Surrogate-model predictions for known or invented materials (not first-principles results)

CdBeTi2P4 in I-4, at 300 K by ML-r2SCAN => 90% quantile of the κL-weighted phonon frequency distribution 142 1/cm